Machine-learned estimates follow: all values approximate what the named method would give, and none is a calculation or measurement. Some random noise has been added.

[ML-predicted HSE06] The neutral-pair binding energy (positive when the pair is more stable than its separate neutral parts) for a pair of adjacent defects in Ge comprising an interstitial Li atom and a single Cr interstitial is 0.8 eV.
Note on the Fe_Ge substitutional defect and the Si vacancy side by side in SiGe, ordered as zinc blende (the real alloy is random) (remark: all defects neutral): binding energy with ML-predicted HSE06 is 2.1 eV.
Checked the ML-predicted HSE06 binding energy (energy released when two neutral defects form a neutral pair) for Mn on the Ge sublattice directly beside a single Cu interstitial in Ge (Fd-3m) and got about 2.2 eV.
The neutral-pair binding energy (positive when the pair is more stable than its separate neutral parts) for an interstitial B atom paired with the N-on-Ge substitution at nearest-neighbour distance in Ge, according to ML-predicted HSE06, is about 3.7 eV.
The ML-predicted HSE06 data give the pairwise binding energy for the nearest-neighbour pair of the Na_i defect and Sr on the Ge sublattice in germanium (remark: all defects neutral) as 2.0 eV.
